A fitted model's guesses for real and hypothetical materials (not simulated directly).

Formula & Theory & Remark & E-modulus [GPa] \\
\hline
77.3SiO2-16.6B2O3-6.1Al2O3 glass (mol%) & ML-r2SCAN+rVV10 & a learned potential made the glass & 54 \\